Estimated by a model fitted to DFT

{"compound": "P42/mnm TaO2(100) on Pm-3m Pd3Sn(110)", "method": "estimated r²SCAN+rVV10", "work of separation [J/m²]": 1.49}
{"compound": "cubic RuAl(110) grown on cubic Cs2SnCl6(110)", "method": "estimated r²SCAN+rVV10", "remark": "this method failed a lab check: work of separation", "work of separation [J/m²]": 0.7}